# Predictions of a model fitted to DFT

[ML-BEEF-vdW, on RPBE's structures] Cr5Mo6(331) surface (Cmmm): ΔE_ads of N* (DFT, BEEF-vdW) = -1.87 eV
[ML-r²SCAN+rVV10] Tl2ReCl5F (I4mm): shear modulus = 9.7 GPa